# Neural-network predictions for possibly hypothetical materials (not simulated directly)

When Hf13Zr3SiO34 (R3c) is calculated with ML-r2SCAN meta-GGA, the magnetic moment per atom is 0.000 μB/atom. When Ir(001) on BaO-ended BaSnO3(001) (cubic perovskite structure) is calculated with ML-r2SCAN+rVV10, the equilibrium interface separation deq is 2.43 Å. When RhPtSb2 (P-3m1) is calculated with ML-r2SCAN meta-GGA, the ρ is 11.3 g/cm3. We ran ML-r2SCAN meta-GGA on Na8Mg5O10 (Cm) and found that its phonon free energy Fph(1000 K) is -236 meV per atom. When SrMo5 (Imma) is calculated with ML-r2SCAN meta-GGA, the stiffness matrix element C12 is 87 GPa. We ran ML-r2SCAN+rVV10 on C12TeF10 (P21) and found that its estimated V(∂Eg^dir/∂V) is 0.25 eV. We ran ML-r2SCAN with HSE06 band edges on a HfIr3/AlGaAs2(001) Schottky junction (remark: this method failed a lab check) and found that its ΦBp is 0.86 eV. We ran ML-r2SCAN+rVV10 on MnSn15Te16 (Im-3m) and found that its D(EF) with spin-orbit interaction is 0.0266 per eV per atom. When Au2Zn3Ga2 (Cmcm) is calculated with ML-r2SCAN meta-GGA, the imaginary permittivity ε″ at 633 nm is 24.7. When RhPd3As2 (Ibam) is calculated with ML-r2SCAN meta-GGA, the stiffness matrix element C33 is 215 GPa. We ran ML-r2SCAN meta-GGA on LaCo4S (Cmmm) and found that its interband imaginary permittivity ε″ at 0.75 eV is 37.0. We ran ML-HSEsol on Na4Ca7CdAg14O17 (I41/amd) and found that its ρ is 5.87 g/cm3. When a missing Cd atom (VCd) in CdInAsTe (Pmn21) (growth conditions most conducive to defect formation) is calculated with ML-r2SCAN with HSE06 band edges (remark: further charges may be stable), the charge-state -1 formation energy (EF at the VB maximum) is 2.10 eV. When YMg6Ag (P4/mmm) is calculated with ML-r2SCAN meta-GGA, the L* value is 87.9. We ran ML-r2SCAN+U on VSbO5 (P212121) and found that its stiffness matrix element C12 is 20 GPa. We ran ML-r2SCAN meta-GGA on Cd2Ni3O8 (C2/m) and found that its magnetic moment per atom is 0.000 μB/atom.